Machine-learning estimates, not calculations

[ML-predicted r2SCAN+rVV10] P-3m1 CaZn2P2(0001) on P213 RuSi(100): ideal work of separation = 2 J m⁻²